Learned estimates of DFT results for possibly hypothetical materials (not simulated directly)

crystal, space group, theory, estimated band gap [eV]
Fe2AlSe4, No. 164, ML-HSE, 0.2
CoSr7O8, No. 38, ML-HSE, 3.8
LuSbS3, No. 11, ML-HSE, 1.5
C24H22CuN4O4, No. 2, ML-HSE, 3.5